Crystal  Space group  Functional  m_h* [mₑ]
KEuPO₄  Pnma, #62  ML-r²SCAN  38
Cs₂MnTiSe₄  Fddd, #70  ML-r2SCAN+rVV10  4.8
Ba₂CaP₂  P2/m, #10  ML-r2SCAN+rVV10  1.57
PbSi₄O₉  P321, #150  ML-r²SCAN  3.6
Pr3Sb5O12  I-43m  ML-r²SCAN  7.4
C16H13GaP2  P21  ML-r2SCAN+rVV10  7.4
RbErCu₂F₈  I422, #97  ML-r²SCAN  33
La4Co3RuO12  P-1  ML-r2SCAN+U  2.20
BaY₂Cr₂TiO₉  Cmmm, #65  ML-r2SCAN+U  5.1
K₃Rb₂Ge₁₅P₁₅  Cmce, #64  ML-r2SCAN+rVV10  1.20
KLaMgGePbSe₅  R3̄, #148  ML-r2SCAN+rVV10  1.09
SrCd₃Ti₄O₁₂  Im3̄, #204  ML-r²SCAN  1.96
CsScTeSe  C2/c, #15  ML-r2SCAN+rVV10  0.63
RhGeS  P1̄, #2  ML-r²SCAN  0.43
Mg₃HgSe₃S  R3m, #160  ML-r2SCAN+rVV10  1.04
In4Cu3Si2Mo3O22  Amm2  ML-r²SCAN  10.2
Cs₃Ca₂F₃Cl₄  Immm, #71  ML-r2SCAN+rVV10  6.0
W5Br6Cl4O10  Imma  ML-r2SCAN+rVV10  1.88
Al₄C₂SeS  Pc, #7  ML-r²SCAN  1.19
Sr₂SiO₄ (strontium orthosilicate)  P2₁/m, #11  ML-r²SCAN  3.20
Li₅Ni₄MnO₁₀  P1̄, #2  ML-r2SCAN+U  2.98
C₂₁H₂₁OP  R3, #146  ML-r2SCAN+rVV10  13.2
KGa₂(N₃)N₂  Cmc2₁, #36  ML-r²SCAN  2.47
CsAl₃S₅  P2₁/c, #14  ML-r2SCAN+rVV10  4.2
LiSrTa2O6(OH)  Ama2  ML-r²SCAN  2.34
C₁₄H₂₈As₂O₄  P1̄, #2  ML-r2SCAN+rVV10  8.3
Mn₆CuH₃WI₆F₁₁  R3̄c, #167  ML-r2SCAN+rVV10  4.1
Zn₂PBr  I4̄2d, #122  ML-r2SCAN+rVV10  0.94
C₁₅H₁₇N₃O  P1̄, #2  ML-r2SCAN+rVV10  8.9
BaCaH4  P4/nmm  ML-r²SCAN  0.68
Ca2Er7I13N2O2  P-31m  ML-r2SCAN+rVV10  4.5
Gd2MoO6  Cmm2  ML-r²SCAN  3.03